All results below come from a machine-learned surrogate that estimates what the named method would give; none is a calculation or measurement. Some random noise has been added.

The ML-predicted HSE06 data give the neutral-state binding energy for Nb on the Ge sublattice in the first coordination shell of C on a host lattice site in Ge (Fd-3m) as 1.6 eV.
ML-predicted HSE06 | orthorhombic Si2N2O containing an extra Li atom between lattice sites and the H-on-O substitution as nearest neighbours | neutral-pair binding energy (positive when the pair is more stable than its separate neutral parts) | 2.88 eV
The entry for B-type pentoxide-type Nb2O5(111) covered first with B at 10.9 atoms per nm² and then with Nb(110) (remark: not checked against measurements) records the ML-predicted r2SCAN relaxed adhesion energy (work per area to split the interface, minimized over which surface keeps the impurity) as about 1.01 J/m².
ML-predicted r2SCAN separation energy per unit area (after relaxation, impurity kept on the side that minimizes the energy) for the CuAu(101)/Ni2Si(210) (Co2Si structure) interface after the addition of 0.56 ML of P (remark: not checked against measurements): 1.46 J/m2.
Property: solute segregation energy (energy with the dopant at its preferred interface site less that with it in the semiconductor); system: Mn5Ge3 (Mn5Si3 type) on SiGe(110) with a substitutional C atom at the interface (remark: an idealized interface); ML-predicted r2SCAN value: about -1.77 eV.
Density functional theory with ML-predicted r2SCAN puts the relaxed interfacial work of separation for the Ta(110)/C-ended Ti3AlC(111) (antiperovskite structure) stack with 0.71 ML of P between the layers (remark: not checked against measurements) at 3.0 J/m2.
At the ML-predicted r2SCAN level, the work of adhesion (energy per area to part the interface into relaxed surfaces, leaving the impurity where the energy is lower) for Ag(111) deposited over O at a dose of 7.2e14 cm^-2 on LaScO3(001) (orthorhombic perovskite structure) (remark: not checked against measurements) is 1.3 J/m².
The separation energy per unit area (after relaxation, impurity kept on the side that minimizes the energy) that ML-predicted r2SCAN+rVV10 assigns to Au(001) on Fe2P-type Pd2Si(11-21) with 7.5e14 C atoms per square centimetre between them (remark: this method has passed no lab check, and failed one on pairs that react) is 1.2 J/m².
For a system consisting of the Ca(001)/rhenium diboride-type ReB2(11-20) interface after the addition of 12.5 atoms of F per square nanometre (remark: this method has passed no lab check, and failed one on pairs that react), the ML-predicted r2SCAN+rVV10 relaxed separation work (lower of the values for leaving the impurity on the film or on the substrate) is 2.78 J/m2.
We consider Re on a host lattice site and the Nb_i defect side by side in germanium, for which the ML-predicted HSE06 neutral-pair binding energy (positive when the pair is more stable than its separate neutral parts) is about 2.6 eV.
With exchange and correlation described by ML-predicted r2SCAN, the segregation energy (dopant energy at the best interface site minus that inside the semiconductor) for an extra Ti atom between lattice sites at the interface of NiB (relaxed from COD 9008947) on Si(110) (remark: an idealized interface) is -1.9 eV.
